# A fitted model's guesses for known or invented materials (not calculations)

Formula & Method & Remark & ΔE_form [eV/atom] \\
\hline
a-Se62As27Si11 & ML-r²SCAN+D3 & a learned potential made the glass & -0.15 \\